Machine-learning estimates, not calculations

At the ML-predicted HSE level, I on O's site next to interstitial F in monoclinic HfO2 [P21/c] shows an association energy (> 0 is attractive) for neutral pair from neutral constituents of 4.86 eV.

According to estimated HSE, the $\mathrm{Nb_{In}}$–$\mathrm{Va_{P}}$ complex in InP has an association energy (> 0 is attractive) for $\mathrm{Nb_{In}}^{0}$ + $\mathrm{Va_{P}}^{-1}$ -> ($\mathrm{Nb_{In}}$-$\mathrm{Va_{P}}$)$^{-1}$ of 0.83 eV.